# ML estimates for known or invented materials

| Formula | Space group | Case | Method | Remark | Result |
|---|---|---|---|---|---|
| GdGaO3 (100) (Pnma) on top of BaTiO3 (110) (P4mm), lattice match 2 | - | - | ML-r2SCAN+rVV10 with HSE06 band edges | 4f levels left out | hole barrier from GdGaO3 into BaTiO3 -0.42 eV |
| La2BC2 | I4/mmm | (001) surface | ML-RPBE | - | Ead of H using RPBE -0.44 eV |
| In3Zr3VTe2 | P-62m | - | ML-r2SCAN | - | bulk modulus B0 85 GPa |
| SrMn(CO3)2 | R-3c | interstitial Sr | ML-r2SCAN with HSE06 band edges | further charges may be stable | charge-state transition level (0/+1) referenced to the VBM 3.95 eV |
| Mg2PaN3 | C2/m | - | ML-r2SCAN | - | rigidity modulus 73 GPa |
| Bi14Te13S8 | R-3 | - | ML-r2SCAN | - | optical dielectric constant calculated with r2SCAN 18.5 |
| ScCu2AgSbPd12 | P2_1/c | - | ML-r2SCAN | - | plasma energy ħω_p 3.54 eV |
| PtTe2 on top of SiGe (110) | - | - | ML-r2SCAN | - | interfacial energy 0.52 J m-2 |
| AgMgP | P63/mmc | - | ML-HSE06 | - | predicted band gap 0.15 eV |
| Be4PoTe3 | P-43m | - | ML-r2SCAN+rVV10 | without LO-TO splitting | highest Γ-point phonon frequency 515 cm⁻¹ |
| Ba2As2Pt5Rh5 | P4/mmm | - | ML-HSE06 | - | predicted band gap 0.00 eV |
| Ac6Mo4O21 | Pmn2_1 | - | ML-r2SCAN | - | static dielectric constant 17.6 |
| ZrNbO4 | P2_1/c | neutral zirconium-site vacancy, Zr-rich regime | ML-r2SCAN | - | E_form 3.03 eV |
| glassy Fe–B–C (55 at.% Fe, 37 at.% B and 8 at.% C) | - | - | ML-r2SCAN | a learned potential made the glass | gravimetric density 6.75 g cm⁻³ |
| Cs3AcSb2O6 | P-3m1 | - | ML-r2SCAN+rVV10 | - | effective mass of electrons 1.16 m0 |
| YNbC2 | P6_3/mmc | (10-10) surface | ML-r2SCAN | - | γ_surf 1.65 J m-2 |